Compound & Space group & System & Functional & Migration barrier [eV] \\
\hline
Co2NbSb2Y & P-4m2 & Y vacancy hopping, ion charge: 3, path: the easiest & ML-r2SCAN+rVV10 on a learned potential's paths & 2.45 \\